Surrogate-model predictions

cubic TiC (100)/cubic FeNi3 (111) was studied in ML-r2SCAN+rVV10, where its W_sep equals 3.38 J/m2.